Machine-learning estimates for possibly hypothetical materials (not first-principles results).

1. AgYCl4 (P21/c): ML-DFT-r2SCAN ε_∞ 3.29
2. MgZn2In3Ga3Si3N12 (I-4): ML-r2SCANh (remark: without LO-TO splitting) highest phonon wavenumber at q = 0 (without LO–TO splitting) 840 cm^-1